# Neural-network predictions (not first-principles results)

ML-PBEsol predicts that UAl12Fe14Re2Si2 (#123) has an electron-phonon resistivity at 300 K of 56 uOhm cm.